Learned estimates of DFT results for possibly hypothetical materials (not calculations)

* Hf2Ir2InBi (I-42d): ML-HSE06 hybrid DFT estimated band gap 0.8 eV
* Sc2O2Se (0001) surface (P-3m1), from the bulk band edges: ML-r2SCAN meta-GGA ionization energy 4.8 eV
* BaSn2As2 (P42mc): ML-HSE06 hybrid DFT estimated band gap 0.7 eV
* Co–Ir–P metallic glass (73 at.% Co, 17 at.% Ir and 10 at.% P): ML-r2SCAN meta-GGA (remark: a learned potential made the glass) density 11.0 g/cm³
* a-Ge–Si–Te–S (8 at.% Ge, 29 at.% Si, 18 at.% Te and 45 at.% S): ML-r2SCAN with HSE06's shift (remark: a learned potential made the glass; this method failed a lab check) estimated Tauc gap 1.7 eV
* trigonal MgAl2C2 (10-11)/cubic ErAs (100) interface: ML-r2SCAN+rVV10 (remark: this method failed a lab check) work of separation 1.0 J/m²
* AgInZrS3 (P21/m): ML-r2SCAN meta-GGA mean electron effective mass 0.8 m_e
* amorphous indium zinc germanium tin oxide (Zn/(In+Zn+Ge+Sn) = 0.18, Ge/(In+Zn+Ge+Sn) = 0.05, Sn/(In+Zn+Ge+Sn) = 0.05): ML-r2SCAN+rVV10 (remark: a learned potential made the glass) density 6.6 g/cm³